* amorphous La₀.₄₉Zr₀.₃₅Si₀.₁₆O₀.₈₈N₀.₅₉: ML-r2SCAN with HSE06's shift (remark: a learned potential made the glass; this method failed a lab check) estimated Tauc bandgap Eg 3.36 eV
* a-Ta-Nb-La-Ti-O (cation ratio Ta:Nb:La:Ti = 67:23:5:5): ML-r2SCAN with HSE06's shift (remark: a learned potential made the glass; this method failed a lab check) estimated Tauc bandgap Eg 4.40 eV
* amorphous SiO₂–WO₃ (92 mol% SiO₂, 8 mol% WO₃): ML-r2SCAN with HSE06's shift (remark: a learned potential made the glass; this method failed a lab check) estimated Tauc bandgap Eg 5.44 eV
* amorphous Hf82Si9Zr6Pt3 oxide: ML-r2SCAN with HSE06's shift (remark: a learned potential made the glass; this method failed a lab check) estimated Tauc bandgap Eg 5.11 eV
* amorphous Ge₂₇As₁₅Te₅₈ (at.%): ML-r2SCAN with HSE06's shift (remark: a learned potential made the glass; this method failed a lab check) estimated Tauc bandgap Eg 0.59 eV
* amorphous Ag₂₁Si₂₀Te₅₉ (at.%): ML-r2SCAN with HSE06's shift (remark: a learned potential made the glass; this method failed a lab check) estimated Tauc bandgap Eg 0.59 eV
* amorphous (Al₂O₃)₀.₅₈₇(GeO₂)₀.₂₈₆(BaO)₀.₁₂₇: ML-r2SCAN with HSE06's shift (remark: a learned potential made the glass; this method failed a lab check) estimated Tauc bandgap Eg 4.99 eV
* amorphous P12Se51Te37: ML-r2SCAN with HSE06's shift (remark: a learned potential made the glass; this method failed a lab check) estimated Tauc bandgap Eg 0.86 eV